Rough figures, taken from calculations and perturbed at random.

The entry for interstitial H adjacent to the N self-interstitial in wurtzite GaN records the approximate HSE06 (0/+1) charge transition level below the CBM as about 1.3 eV.
Approximate r2SCAN+rVV10 with HSE06 band edges predicts the CBO (BaHI relative to TiO2) for BaHI (001) on top of TiO2 (100) (P42/mnm) to be about 2.70 eV.
If approximate HSE06 is used for P replacing Si adjacent to Y replacing Zr in zircon-type ZrSiO4, the resulting association energy (positive if bound) for neutral defects is 5.7 eV.
According to approximate HSE06, the association energy (positive if bound) for neutral defects for Ag replacing Zn adjacent to F replacing O in wurtzite ZnO equals about 2.28 eV.
For the partition energy in In0.5Al0.5As relative to InP for Se replacing As or P at the interface of In0.5Al0.5As grown on InP(001) (impurity sheet density 1.43×10¹⁴ cm⁻²), the approximate r²SCAN value is 0.1 eV.
Estimated φBn for HfRh3 on CdSe(000-1) (remark: this method failed its lab check) (approximate r2SCAN with HSE06 band edges): about -0.21 eV.
The migration energy for two-dimensional diffusion in the (0 0 1) plane obtained with approximate HSE06 for Sb interstitial migration in hexagonal BN (1+ charge state, unpaired electrons: 2) is about 0.03 eV.
In approximate HSE06, the E(Ga site, GaAs atomic layer 3) − E(main interface site) associated with Be replacing Al or Ga at the interface of Al0.25Ga0.75As grown on GaAs(001) (impurity sheet density 1.56×10¹⁴ cm⁻²) is 0.0 eV.
The approximate HSE06 value of the energy with respect to the main interfacial site when replacing Si in the silicon interior for a substitutional Sn impurity (Ge or Si site) at the Si0.5Ge0.5-on-Si(001) interface (impurity sheet density 1.69×10¹⁴ cm⁻²) (remark: the alloy is an ordered stand-in) is about 0.0 eV.
For reference, the approximate HSE06 metastable (-2/-1) charge transition level above the VBM for Na replacing Zn adjacent to a Zn vacancy defect in wurtzite ZnO (No. 186) is about 1.0 eV.
In the case of Y replacing Zr adjacent to interstitial F in m-ZrO2 (remark: Y_Zr–F_i can rearrange into a lower defect), the metastable (-2/-1) charge transition level above the VBM from approximate HSE06 is about 1.31 eV.
With exchange and correlation described by approximate r²SCAN, the segregation energy from bulk Si0.25Ge0.75 for Tl_Ge or Tl_Si at the Ge/Si0.25Ge0.75(001) heterointerface (impurity sheet density 0.79×10¹⁴ cm⁻²) (remark: the alloy is an ordered stand-in) is about -0.08 eV.
In this work, the migration barrier Em in the [1 0 1] direction for Mn interstitial migration in monoclinic HfO2 (2+ charge state, unpaired electrons: 3) (remark: If the spin changes on the way, to 5 unpaired electrons, the barrier in r2SCAN could be as low as 2.97 eV; If the spin changes on the way, to 5 unpaired electrons, the barrier in HSE06 could be as low as 2.69 eV) at the approximate r²SCAN level is about 3.04 eV.
Approximate HSE06 | Be replacing Al or Ga at the interface of AlAs grown on GaAs(001) (impurity sheet density 1.56×10¹⁴ cm⁻²) | segregation energy from bulk AlAs | -0.4 eV
Result for an O vacancy defect adjacent to an O vacancy defect in HfSiO4 (No. 141), approximate HSE06 level, (+2/+4) charge transition level above the VBM: about 3.39 eV.
